Crystal	Symmetry	Theory	Remark	DD-r²SCANH Eg(min. direct) − Eg(fundamental) [eV]
cesium tantalate	#14	ML-DD-r2SCANH with spin-orbit coupling	-	0.029
BaNdInO4	P21/c	ML-DD-r2SCANH	4f levels left out	0.041
Cd2Ga2S5	#5	ML-DD-r2SCANH with spin-orbit coupling	-	0.000
CuGe2AuSeS3	#4	ML-DD-r2SCANH with spin-orbit coupling	-	0.111
MgHg2ZnTe4	#82	ML-DD-r2SCANH with spin-orbit coupling	-	0.000
Cs2NaTa(O2)4	#121	ML-DD-r2SCANH with spin-orbit coupling	-	0.081
Na3MnCr3S8	#166	ML-DD-r2SCANH with spin-orbit coupling	-	0.093
ScTiV2P2O13	#205	ML-DD-r2SCANH	-	0.027